Estimates for ideal, clean interfaces

formula; method; remark; ideal work of separation [J/m^2]
trigonal CaI2 (0001) with a cubic GaP (110) overlayer; ML-r2SCAN+rVV10; -; 0.18
rhombohedral Ge4As2Te7 (0001) with a hexagonal Tl (10-11) overlayer; ML-r2SCAN+rVV10; this method failed a lab check: work of separation; 0.53